Neural-network predictions:

Formula, Symmetry, Theory, Ionization potential [eV]
(13-3) C7H7BO3 surface, "Cc, #9", ML-r2SCAN+rVV10, 5.81